Surrogate-model predictions

Crystal & Space group & System & Method & Remark & Result \\
\hline
polar orthorhombic HfO2 & No. 29 & H–Nb complex (H_i–Nb_Hf) & estimated HSE & shallow levels aren't counted & acceptor ionization energy (0/-1) 4.13 eV \\
ordered Hf0.5Zr0.5O2 & No. 7 & H–Br complex (H_i–Br_O), ordered arrangement of the alloy atoms & ML-HSE & shallow levels aren't counted & transition level (0/-2) above E_v 5.02 eV \\
baddeleyite (ZrO2) & - & Be–Ta complex (Be_i–Ta_Zr) & surrogate HSE & shallow levels aren't counted & donor level (+1/0) above E_v 4.51 eV \\
bixbyite In2O3 & - & Ga–Be complex (Ga_In–Be_In) & ML-estimated HSE & shallow levels aren't counted & donor level (+1/0) above E_v 0.96 eV \\
4H-SiC & P63mc & interstitial Cl next to interstitial H & ML-estimated HSE & shallow levels aren't counted & transition level (+2/0) above E_v 1.17 eV \\
InGaZnO4 & No. 10 & Li–La complex (Li_i–La_Ga), ordered arrangement of the alloy atoms & ML-HSE & shallow levels aren't counted & double donor level (+2/+1) above E_v 0.07 eV \\
wurtzite BeO & No. 186 & Li–La complex (Li_Be–La_Be) & estimated HSE & shallow levels aren't counted & double donor level (+2/+1) above E_v 0.04 eV \\
Si & - & Fe–vacancy complex (Fe_i–Va_Si) & ML-estimated HSE & shallow levels aren't counted & acceptor ionization energy (0/-1) 0.81 eV \\